non-crystalline Zn₀.₃₄Hf₀.₂₉W₀.₂₅Ge₀.₁₂Ox
functional: ML-r2SCAN+rVV10
remark: a learned potential made the glass
mass density (ρ): 6.71 g/cm³

non-crystalline SiGeOx (Si:Ge = 58:42)
functional: ML-r2SCAN+rVV10
remark: a learned potential made the glass
mass density (ρ): 2.81 g/cm³

non-crystalline Zn₀.₆₆Hf₀.₃₄Ox
functional: ML-r2SCAN+rVV10
remark: a learned potential made the glass
mass density (ρ): 7.23 g/cm³

non-crystalline Mg₀.₄₃Ba₀.₂₈Ta₀.₂₄Hf₀.₀₅Ox
functional: ML-r2SCAN+rVV10
remark: a learned potential made the glass
mass density (ρ): 5.75 g/cm³

amorphous Y66Sb18Ti16 oxide
functional: ML-r2SCAN+rVV10
remark: a learned potential made the glass
mass density (ρ): 5.18 g/cm³

a-Ni–Fe–B–P (74 at.% Ni, 8 at.% Fe, 4 at.% B and 14 at.% P)
functional: ML-r²SCAN
remark: a learned potential made the glass
mass density (ρ): 8.20 g/cm³

non-crystalline silicon aluminum oxynitride (Si₀.₉₂Al₀.₀₈O₀.₂₀₆N₁.₁₆₉)
functional: ML-r2SCAN+rVV10
remark: a learned potential made the glass
mass density (ρ): 2.99 g/cm³

amorphous Zn67Ga21Si12 oxide
functional: ML-r2SCAN+rVV10
remark: a learned potential made the glass
mass density (ρ): 4.97 g/cm³